Machine-learning estimates for possibly hypothetical materials (not simulated directly):

[ML-DFT-r2SCAN] SrAl2Ag3 in P4/mmm: reflectivity at 550 nm = 61.7 %
[ML-DFT-r2SCAN] Ba₆Be₃Mo₄Si₇Ta in P-3m1: reflectivity at 550 nm = 43.1 %
[ML-DFT-r2SCAN] Y5GeTe4 in I4/m: reflectivity at 550 nm = 28.4 %
[ML-DFT-r2SCAN] Cd₅Mg₆Zn in Cmce: reflectivity at 550 nm = 83.8 %
[ML-DFT-r2SCAN] La3Cu in Pnma: reflectivity at 550 nm = 69.1 %
[ML-DFT-r2SCAN] CaRh₂YZn in Imm2: reflectivity at 550 nm = 47.4 %
[ML-DFT-r2SCAN] Cu₅La in P6/mmm: reflectivity at 550 nm = 54.3 %
[ML-DFT-r2SCAN] Gd6GaAs2Se3 in C2/m: reflectivity at 550 nm = 26.8 %